Output of a DFT surrogate (not simulated directly).

ML-DFT (r2SCAN) predicts that ZnIn2 (Imma, no. 74) has a product of resistivity and electron mean free path along the most favourable axis of 8.5 ×10⁻¹⁶ Ω m².

ML-DFT (r2SCAN) predicts that Hf2V3Rh (R-3m) has a product of resistivity and electron mean free path along the most favourable axis of 17.5 ×10⁻¹⁶ Ω m².